None of the values below was calculated or measured; each is a machine-learned estimate of what the named method would yield. Some random noise has been added.

The entry for the Ga_Si substitutional defect at the interface of LaZn₄ (relaxed from COD 2018489) on Si(001) (remark: an idealized interface) records the ML-r²SCAN segregation energy as about -0.9 eV.
At the ML-r²SCAN+rVV10 level, the interfacial work of separation for an interface holding 8.0e14 atoms/cm² of N between NiAl(110) and ReB₂(112̄0) (remark: this method has passed no lab check, and failed one on pairs that react) is 3.42 J/m^2.
ML-r²SCAN predicts the segregation energy (energy change on moving the dopant from inside the semiconductor to its most stable interface site) for Sb on a host lattice site sitting between the Tm₀.₇Al₀.₃O₀.₉₁N₀.₃₉ film and the SiGe₃(001) surface (remark: an idealized interface; a learned potential made the glass) to be -1.30 eV.
The ML-r²SCAN result for the segregation energy (best interface site versus semiconductor bulk, negative values favour pile-up) of a single Sn atom replacing Si at the buried interface of Pd₂Ge-covered SiGe(001) (remark: an idealized interface) is about -0.43 eV.
With the ML-r²SCAN functional, the segregation energy per dopant atom for Os on Si(001) with the Mn interstitial at the interface (remark: an idealized interface) works out to -1.8 eV.
[ML-r²SCAN] The interfacial work of separation (both surfaces relaxed, impurity retained by the one that binds it more strongly) for NiAl(110) on YB₂(101̄1) with Cl at 0.25 monolayer coverage between them (remark: not checked against measurements) is 0.17 J/m^2.
The predicted binding energy (positive if they attract) (between neutral defects) for a vacancy–Sc defect pair (V_{Mo}–Sc_{Mo}) in 2H-MoS2 (P63/mmc, no. 194), using ML-HSE, is 0.3 eV.
What does ML-HSE give for the binding energy (positive if they attract) (between neutral defects) of the Si(P)-Zr(i) associate in GaP? 2.7 eV.
We consider YIr on Si(001) with an extra Na atom between lattice sites at the interface (remark: an idealized interface), for which the ML-r²SCAN interfacial segregation energy is about -1.4 eV.
Based on ML-r²SCAN, the segregation energy (energy change on moving the dopant from inside the semiconductor to its most stable interface site) for one F atom in an interstitial position at the interface of Yb on Si(001) (remark: an idealized interface) is estimated at about -3.94 eV.
The table lists the ML-HSE complex binding energy (positive = bound) for neutral pair from neutral constituents for Si on O's site next to interstitial Hf in HfO2 (Pca21) as about 2.37 eV.
The table lists the ML-HSE interstitial trapping energy (energy before capture minus energy after, neutral charge states throughout) for an extra F atom between lattice sites bound to a vacancy with one Bi on neighbouring lattice sites in diamond-cubic germanium as 1.6 eV.
Applied to one W atom in an interstitial position located at the Ge(110)/PtSi boundary (remark: an idealized interface), ML-r²SCAN gives the segregation energy per dopant atom as -3.2 eV.
